Estimates, from a fitted model

For each compound: ML-estimated band gap [electron volts]; ML-estimated energy of formation [eV/atom]; ML-estimated melting point [kelvin]
Cu2Sn0.88Si0.12S3: 1.22, -0.44, 1061
Al3BiSBr10: 2.90, -1.15, 572
Cs2SiSb2 (Ibam, No. 72): 1.31, -0.46, 928
InAl(CuTe2)2: 1.45, -0.40, 1136
Mg3Rh0.2N1.8: 2.61, -0.89, 1831
Mo0.94Ge0.06Se2: 1.46, -0.75, 1479
Na0.7Cu0.3In5S8: 1.90, -0.78, 1220
Sn0.11TePb0.89: 0.20, -0.36, 1145